* amorphous Ge7Te72Se21: ML-r2SCAN with HSE06's shift (remark: a learned potential made the glass; this method failed a lab check) estimated Tauc gap 0.63 eV
* non-crystalline scandium-germanium-antimony-selenium (11 at.% Sc, 50 at.% Ge, 9 at.% Sb and 30 at.% Se): ML-r2SCAN with HSE06's shift (remark: a learned potential made the glass; this method failed a lab check) estimated Tauc gap 0.72 eV
* amorphous Si80La20 oxynitride with 61% N: ML-r2SCAN with HSE06's shift (remark: a learned potential made the glass; this method failed a lab check) estimated Tauc gap 4.54 eV
* amorphous Hf64S36: ML-r2SCAN with HSE06's shift (remark: a learned potential made the glass; this method failed a lab check) estimated Tauc gap 3.00 eV
* non-crystalline La37.4Si6.1O32.8N23.7: ML-r2SCAN with HSE06's shift (remark: a learned potential made the glass; this method failed a lab check) estimated Tauc gap 2.98 eV
* non-crystalline (Ge0.56Si0.34Hf0.1)O2: ML-r2SCAN with HSE06's shift (remark: a learned potential made the glass; this method failed a lab check) estimated Tauc gap 5.37 eV
* amorphous La60Sr24Zr16 oxide: ML-r2SCAN with HSE06's shift (remark: a learned potential made the glass; this method failed a lab check) estimated Tauc gap 4.88 eV
* amorphous Ga35Sb9S56: ML-r2SCAN with HSE06's shift (remark: a learned potential made the glass; this method failed a lab check) estimated Tauc gap 1.94 eV